| Crystal | Symmetry | Case | Functional | Result |
|---|---|---|---|---|
| PbY2(PO4)2 | R-3m | - | ML-HSE | estimated band gap 5.4 eV |
| BiInS | #12 | neutral vacant sulfur site, in the sulfur-rich limit | ML-r2SCAN+rVV10 | formation energy 2.5 eV |